Compound & Symmetry & Theory & Result \\
\hline
Ca2CrO4 & Pbca & ML-r2SCAN+U shifted to the HSE06 gap & estimated onset above band gap 0.08 eV \\
Re2O5(SeO4)2 & Pba2 & ML-r2SCAN+rVV10 & vibrational free energy (50 K) 79 meV/atom \\